Surrogate-model predictions for real and hypothetical materials (not calculations)

ML-r²SCAN+rVV10 run on triclinic RbTl6Cu3Bi6S17 (P-1, #2), (100) slab finished: ionization potential (IP) = 4.55 eV
ML-r²SCAN+rVV10 run on orthorhombic Rb3Al2Bi3 (Cmcm, #63), (130) slab finished: ionization potential (IP) = 3.08 eV